Estimated by a model fitted to DFT

Q: What does ML-predicted DFT-HSE06 give for the complex formed by Hf-site Mn and a F interstitial defect in orthorhombic hafnium oxide [Pca2<sub>1</sub>, #29]?
A: The pair binding energy for (Mn<sub>Hf</sub>-F<sub>i</sub>)′′′ formed from Mn<sub>Hf</sub>′′ + F<sub>i</sub>′ (positive means attraction) is -0.07 eV.

Task: estimate the ML-predicted DFT-HSE06 result for the complex formed by Ga-site Ti and a F interstitial defect in hexagonal gallium nitride (remark: shallow levels aren't counted).
Answer: (+1/0) charge transition level above the VBM 0.25 eV

Task: estimate the estimated DFT-HSE06 result for Be on Ga's site next to Mn on Zn's site in InGaZnO4 [P2/m] (an ordered alloy) (remark: shallow levels aren't counted).
Answer: (+1/0) charge transition level above the VBM 0.82 eV

Task: estimate the ML-DFT-HSE06 result for the complex formed by C-site Cl and C-site Pd in 3C-silicon carbide [F-43m, #216].
Answer: pair binding energy for (Cl<sub>C</sub>-Pd<sub>C</sub>)′ formed from Cl<sub>C</sub><sup>•</sup> + Pd<sub>C</sub>′′ (positive means attraction) 1.54 eV

Q: What does ML-DFT-r2SCAN give for C<sub>i</sub> migration in wurtzite aluminum nitride [P6<sub>3</sub>mc, #186] (neutral)?
A: The migration barrier is 1.73 eV.

Q: What does ML-estimated DFT-HSE06 give for Y on Zr's site next to a vacancy of Zr in monoclinic ZrO2 [P21/c]?
A: The pair binding energy for (Y<sub>Zr</sub>-V<sub>Zr</sub>)′′′′′ formed from Y<sub>Zr</sub>′ + V<sub>Zr</sub>′′′′ (positive means attraction) is -0.5 eV.

Q: What does surrogate DFT-HSE06 give for the complex formed by an Ag substitutional and a Te substitutional in diamond-cubic germanium [Fd-3m, #227]?
A: The pair binding energy for neutral pair from neutral constituents (positive means attraction) is 2.38 eV.

Q: What does ML-predicted DFT-HSE06 give for Ga<sub>i</sub> migration in wurtzite zinc oxide [P6<sub>3</sub>mc, #186] (+1 charge state)?
A: The migration barrier is 0.85 eV.

Q: What does surrogate DFT-HSE06 give for Pd<sub>i</sub> migration in fluorite-type calcium fluoride [Fm-3m, #225] (neutral)?
A: The migration barrier is 0.81 eV.

Task: estimate the ML-predicted DFT-HSE06 result for Re on La's site next to Si on Al's site in rhombohedral LaAlO3 [R-3c] (remark: shallow levels aren't counted).
Answer: (+5/+4) charge transition level above the VBM 1.17 eV

Q: What does ML-DFT-HSE06 give for C on Ti's site next to interstitial F in anatase TiO2 [I41/amd]?
A: The pair binding energy for (C<sub>Ti</sub>-F<sub>i</sub>)′ formed from C<sub>Ti</sub><sup>×</sup> + F<sub>i</sub>′ (positive means attraction) is 0.58 eV.

Q: What does estimated DFT-HSE06 give for the complex formed by O-site S and In-site Sr in bixbyite indium oxide?
A: The pair binding energy for (S<sub>O</sub>-Sr<sub>In</sub>)<sup>•••</sup> formed from S<sub>O</sub><sup>••••</sup> + Sr<sub>In</sub>′ (positive means attraction) is 2.14 eV.

Q: What does ML-estimated DFT-HSE06 give for the complex formed by As-site Te and a Mn interstitial defect in ZB gallium arsenide?
A: The pair binding energy for (Te<sub>As</sub>-Mn<sub>i</sub>)<sup>••</sup> formed from Te<sub>As</sub><sup>•</sup> + Mn<sub>i</sub><sup>•</sup> (positive means attraction) is -0.23 eV.

Task: estimate the estimated DFT-HSE06 result for the complex formed by Si-site Fe and Ge-site H in zinc-blende Si<sub>0.5</sub>Ge<sub>0.5</sub> (ordered alloy).
Answer: pair binding energy for (Fe<sub>Si</sub>-H<sub>Ge</sub>)<sup>×</sup> formed from Fe<sub>Si</sub><sup>•</sup> + H<sub>Ge</sub>′ (positive means attraction) 1.28 eV

Task: estimate the estimated DFT-HSE06 result for the complex formed by P-site Te and P-site Te in 3C-gallium phosphide.
Answer: pair binding energy for neutral pair from neutral constituents (positive means attraction) -0.41 eV

Q: What does ML-predicted DFT-HSE06 give for the complex formed by Mo-site Be and a Na interstitial defect in 2H-molybdenum disulfide [P6<sub>3</sub>/mmc, #194]?
A: The pair binding energy for neutral pair from neutral constituents (positive means attraction) is 1.96 eV.

Q: What does estimated DFT-HSE06 give for the complex formed by Zr-site Al and O-site I in monoclinic ordered Hf<sub>0.5</sub>Zr<sub>0.5</sub>O<sub>2</sub> [Pc, #7] (ordered alloy) (remark: shallow levels aren't counted)?
A: The (0/-2) charge transition level below the CBM is 0.42 eV.

Q: What does surrogate DFT-HSE06 give for a vacancy of Si next to interstitial K in α-quartz SiO2 [P3221] (remark: shallow levels aren't counted)?
A: The (-2/-3) charge transition level above the VBM is 5.34 eV.

Q: What does ML-predicted DFT-r2SCAN give for Si<sub>i</sub> migration in rhombohedral lithium tantalate [R3c, #161] (+2 charge state)?
A: The migration barrier is 1.48 eV.

Q: What does ML-estimated DFT-HSE06 give for Na on Si's site next to a vacancy of Si in HfSiO4 [I41/amd]?
A: The pair binding energy for (Na<sub>Si</sub>-V<sub>Si</sub>)′′ formed from Na<sub>Si</sub>′ + V<sub>Si</sub>′ (positive means attraction) is 1.94 eV.

Q: What does ML-estimated DFT-HSE06 give for Bi<sub>i</sub> migration in β-gallium oxide [C2/m, #12] (+5 charge state)?
A: The migration barrier is 1.84 eV.

Q: What does ML-predicted DFT-HSE06 give for B on Al's site next to Zr on Al's site in alpha-Al2O3 [R-3c]?
A: The pair binding energy for (B<sub>Al</sub>-Zr<sub>Al</sub>)′ formed from B<sub>Al</sub><sup>×</sup> + Zr<sub>Al</sub>′ (positive means attraction) is 1.71 eV.

Task: estimate the ML-DFT-HSE06 result for the complex formed by Ga-site Nb and a Cu interstitial defect in CuAu-I ordered In<sub>0.5</sub>Ga<sub>0.5</sub>As (ordered alloy) (remark: shallow levels aren't counted).
Answer: (+3/+1) charge transition level above the VBM 0.01 eV

Q: What does estimated DFT-HSE06 give for the complex formed by a Zn substitutional and a K interstitial defect in diamond cubic silicon?
A: The pair binding energy for neutral pair from neutral constituents (positive means attraction) is 1.61 eV.